ML estimates (not calculations)

[ML-r2SCAN+rVV10 with HSE06 band edges] P63/mmc WSe2(0001) on R-3c TeO3(10-11): valence-band edge of the film above that of the substrate = 2.84 eV
[ML-r2SCAN+rVV10 with HSE06 band edges] Pnma calcium stannate (010) with a P-4m2 Ga2AsP (100) [zincblende (110)] overlayer: valence-band edge of the film above that of the substrate = 2.75 eV